# Learned estimates of DFT results for known or invented materials (not first-principles results)

CrMoO3 (R-3, no. 148), evaluated at temperature T = 300 K | ML-r2SCAN+U | lattice contribution to thermal conductivity in the isotopically pure limit: 35 W/(m K)
LiTaSe2 (P63/mmc) | ML-r²SCAN | isotopically pure average lattice thermal conductivity at 300 K (r2SCAN, BTE): 9.1 W/(m K)
LiGeSbTe3 (P3m1) | ML-r²SCAN | isotopically pure average lattice thermal conductivity at 300 K (r2SCAN, BTE): 0.93 W/(m K)
Sr3Fe3NbGe2O14 (P321, no. 150), evaluated at temperature T = 300 K | ML-r2SCAN+U | lattice contribution to thermal conductivity in the isotopically pure limit: 1.19 W/(m K)